Machine-learning estimates, not calculations

| Formula | Method | Remark | Work per unit area to separate the interface into two free surfaces [J/m^2] |
|---|---|---|---|
| Ag(100) on a CoSi(100) substrate | ML-predicted r2SCAN+rVV10 | - | 2.2 |
| Co₂FeSi(111) on an Ag₂SO₄(111) substrate | ML-predicted r2SCAN+rVV10 | this method failed a lab check: work of separation | 1.6 |
| Nb₅Ge₃(110) on a Nb₃Al₂C(110) substrate | ML-predicted r2SCAN+rVV10 | - | 4.2 |
| hexagonal La(0001) on a LiC(101) substrate | ML-predicted r2SCAN+rVV10 | this method failed a lab check: work of separation | 1.3 |
| CoB(001) on a W₂C(010) substrate | ML-predicted r2SCAN+rVV10 | - | 5.2 |
| Pm-3m TbHg(111) on Fm-3m ThN(100) | ML-predicted r2SCAN+rVV10 | - | 2 |
| InAs(111)A on a Cs₂O(0001) substrate | ML-predicted r2SCAN+rVV10 | - | 0.3 |
| CaMg₂Bi₂(0001) on a CaZn₂As₂(0001) substrate | ML-predicted r2SCAN+rVV10 | - | 0.9 |